Machine-learning estimates, not calculations

monoclinic HfO2, 1NN complex of Ti occupying one Hf site with an extra H atom between lattice sites
functional: surrogate HSE06
binding energy for Ti_Hf(-1) + H_i(+1) → Ti_Hf–H_i(0): 0.57 eV

theta-Al2O3, Sn substituting for Al and substitutional W on the Al site side by side
functional: ML-estimated HSE06
binding energy (Fermi level at the conduction band's bottom): 0.1 eV

bixbyite In2O3 in Ia-3, fluorine atom at an interstitial site beside manganese in place of one indium atom
functional: surrogate HSE06
fixed-charge binding energy for Mn_In(+2) + F_i(0) → Mn_In–F_i(+2): 0.2 eV

Hf0.5Zr0.5O2 in hafnia's polar orthorhombic form, with Hf and Zr in alternate (001) planes, Se on O's site next to Y on Zr's site
functional: ML-HSE06
E_B (neutral): 1.22 eV

zinc-blende GaAs in F-43m, Nb on Ga's site next to interstitial K
functional: ML-HSE06
pair binding energy (Nb_Ga(+1) + K_i(+1) → Nb_Ga–K_i(+2)): -0.16 eV

baddeleyite (ZrO2), In on the Zr site paired with Si at a Zr site
functional: ML-HSE06
complex binding energy, In_Zr(-1) + Si_Zr(-2) → In_Zr–Si_Zr(-3): -0.1 eV

wurtzite GaN, La at a Ga site paired with a V_N vacancy
functional: surrogate HSE06
complex binding energy, La_Ga(0) + v_N(+2) → La_Ga–v_N(+2): 1.25 eV

4H-SiC, B on Si's site next to interstitial F
functional: surrogate HSE06
charge-neutral pair binding energy: 3.51 eV

bulk hexagonal BN, substitutional B on the N site with F substituting for N as its nearest neighbour
functional: estimated HSE06
binding energy of the pair in charge state +2: 0.56 eV

wurtzite ZnO, complex of a Si_Zn substitution and a N_i interstitial
functional: surrogate HSE06
complex binding energy, Si_Zn(+2) + N_i(-1) → Si_Zn–N_i(+1): 1.78 eV

alpha-quartz GeO2 in P3121, W on Ge's site next to interstitial Be
functional: ML-estimated HSE06
neutral complex dissociation energy: 0.87 eV